Properties predicted by machine learning for known or invented materials:

formula & symmetry & system & method & result \\
\hline
GdLaRb2O4 & P-3m1, No. 164 & - & ML-r2SCAN meta-GGA & valence-band hole effective mass 5 m0 \\
TaGaO4 & P21/c, No. 14 & - & ML-r2SCAN meta-GGA & valence-band hole effective mass 2.0 m0 \\
Nb2TaK3S3F12 & C2, No. 5 & - & ML-r2SCAN+rVV10 & valence-band hole effective mass 12 m0 \\
MgAl4V3B4O16 & Pm & - & ML-r2SCAN+U & valence-band hole effective mass 24 m0 \\
Co2Al2RbCsCl12 & R3, No. 146 & - & ML-r2SCAN+U+rVV10 & valence-band hole effective mass 14 m0 \\
CoCrSbO6 & P42nm & - & ML-r2SCAN+U & valence-band hole effective mass 4 m0 \\
Ba4SnHgPbCl2O3 & P1 & - & ML-r2SCAN+rVV10 & valence-band hole effective mass 0.9 m0 \\
Ag7In2ZnTl7Se32 & Pc, No. 7 & - & ML-r2SCAN+rVV10 & valence-band hole effective mass 1.4 m0 \\
SnRbI3 & Pnma, No. 62 & - & ML-r2SCAN+rVV10 & valence-band hole effective mass 0.8 m0 \\
B4Bi2O9 & P-3c1 & - & ML-r2SCAN meta-GGA & valence-band hole effective mass 1.4 m0 \\
Ca2Nb2O7 & P-1 & - & ML-r2SCAN meta-GGA & valence-band hole effective mass 9 m0 \\
SnPbF6 & P2/c, No. 13 & - & ML-r2SCAN+rVV10 & valence-band hole effective mass 2.5 m0 \\
Mn3RbK5Br12 & C2/c, No. 15 & - & ML-r2SCAN+U+rVV10 & valence-band hole effective mass 9 m0 \\
CdAlON & Pca21 & carriers: holes & ML-HSE06 with spin-orbit coupling where it matters, averaged at 300 K, over all directions & direction-averaged hole mass from HSE06 1.5 m0 \\
ZrRb3F7 & Cm, No. 8 & - & ML-r2SCAN meta-GGA & valence-band hole effective mass 28 m0 \\
YInS3 & Cmc21 & - & ML-r2SCAN+rVV10 & valence-band hole effective mass 1.0 m0 \\
CoLiK2Cl6 & P-3m1, No. 164 & - & ML-r2SCAN+U+rVV10 & valence-band hole effective mass 3 m0 \\
SrGa2Ge2O8 & P21/c & - & ML-r2SCAN meta-GGA & valence-band hole effective mass 16 m0 \\
CsDy2Ag3Te5 & Cmcm & - & ML-r2SCAN+rVV10 & valence-band hole effective mass 0.4 m0 \\
PbZrCa3O7 & Imma, No. 74 & - & ML-r2SCAN meta-GGA & valence-band hole effective mass 1.9 m0 \\
Tl2Ag2GePb2S6 & Cmc21, No. 36 & - & ML-r2SCAN+rVV10 & valence-band hole effective mass 0.9 m0 \\
HgLiRbSe2 & I-4m2, No. 119 & - & ML-r2SCAN+rVV10 & valence-band hole effective mass 0.8 m0 \\
Rb2BrClF8 & P-4, No. 81 & - & ML-r2SCAN meta-GGA & valence-band hole effective mass 21 m0 \\
Ta3H14FGe2InN2O7 & P-1, No. 2 & - & ML-r2SCAN+rVV10 & valence-band hole effective mass 5 m0 \\
K2TlMn3Cl9 & R-3m & - & ML-r2SCAN+U+rVV10 & valence-band hole effective mass 6 m0 \\
C8H20BNaO4 & P21212, No. 18 & - & ML-r2SCAN+rVV10 & valence-band hole effective mass 17 m0 \\
Bi2YCs3S6 & C2/m, No. 12 & - & ML-r2SCAN+rVV10 & valence-band hole effective mass 1.2 m0 \\
H23C21N5O9 & P3, No. 143 & - & ML-r2SCAN+rVV10 & valence-band hole effective mass 13 m0 \\
CsYGeCl6 & P312 & - & ML-r2SCAN+rVV10 & valence-band hole effective mass 20 m0 \\
Ga6BaTeSe9S3 & P21/m, No. 11 & - & ML-r2SCAN+rVV10 & valence-band hole effective mass 1.9 m0 \\
MoZnF6 & C2/m, No. 12 & - & ML-r2SCAN+U & valence-band hole effective mass 11 m0 \\
AgLi2SbS4 & I-4, No. 82 & - & ML-r2SCAN meta-GGA & valence-band hole effective mass 1.6 m0 \\